Learned estimates of DFT results for materials that may not exist

ML-r2SCAN+rVV10 run on Cd₅SSe₄(100) (I-4, #82) finished: ionization energy = 5.99 eV
ML-DFT (r2SCAN) run on CaB₄O₇(010) (Pmn2₁, #31) finished: ionization energy = 6.59 eV
ML-DFT (r2SCAN) run on Al₂NiDy₂Ca₄O₁₁(012) (Immm, #71) (remark: 4f levels left out) finished: ionization energy = 4.28 eV
ML-DFT (r2SCAN) run on AgSrCaSiO4F (P21/c), (100) surface finished: ionization energy = 5.51 eV
ML-DFT (r2SCAN) run on MoS3 (C2), (100) surface finished: ionization energy = 5.62 eV
ML-r2SCAN+U run on Ti3PoO8 (C222), (011) surface finished: ionization energy = 6.81 eV
ML-DFT (r2SCAN) run on Al₂Sr₂O₅(001) (P2₁/c, #14) finished: ionization energy = 5.07 eV
ML-r2SCAN+rVV10 run on PbBa₄P₄(100) (P-43n, #218) finished: ionization energy = 2.90 eV
ML-r2SCAN+rVV10 run on Pb₅GeTi₄O₁₅(210) (P4, #75) finished: ionization energy = 5.79 eV
ML-r2SCAN+rVV10 run on Ag6AsPSe8 (Cm), (010) surface finished: ionization energy = 5.51 eV
ML-r2SCAN+rVV10 run on SeF₆(11-20) (P-3m1, #164) finished: ionization energy = 10.27 eV
ML-DFT (r2SCAN) run on Al₅La₃O₁₂(110) (I-43m, #217) finished: ionization energy = 5.61 eV